{"compound": "iridium tungsten oxide IrWO2", "space_group": "P2_12_12_1, #19", "method": "ML-r2SCAN+U and HSE06", "refraction index": 3.56}